Output of a DFT surrogate for possibly hypothetical materials:

Calculations on the interface between MnSi and SiGe(110) with ML-r2SCAN with HSE06 band edges (remark: this method failed a lab check) yield a Schottky barrier Φp of 0.39 eV.
Calculations on Li on α-Ga2O3(0001) with ML-r2SCAN with HSE06 band edges (remark: this method failed a lab check) yield a Schottky barrier Φp of 4.71 eV.
With ML-r2SCAN with HSE06 band edges, we obtain for the interface between Au3In and ZnO(000-1) (remark: this method failed a lab check) a Schottky barrier Φp of 2.05 eV.
With ML-r2SCAN with HSE06 band edges, we obtain for the interface between Ni3Sb and c-BN(001) (remark: this method failed a lab check) a Schottky barrier Φp of 2.38 eV.
Calculations on the interface between Ag and GaN(000-1) with ML-r2SCAN with HSE06 band edges (remark: this method failed a lab check) yield a Schottky barrier Φp of 0.83 eV.
Calculations on the interface between NbPt2 and AlAs(001) with ML-r2SCAN with HSE06 band edges (remark: this method failed a lab check) yield a Schottky barrier Φp of 1.07 eV.
With ML-r2SCAN with HSE06 band edges, we obtain for the interface between Y2In and Si(111) (remark: this method failed a lab check) a Schottky barrier Φp of 0.86 eV.
Calculations on the interface between Au and AlN(000-1) with ML-r2SCAN with HSE06 band edges (remark: this method failed a lab check) yield a Schottky barrier Φp of 1.64 eV.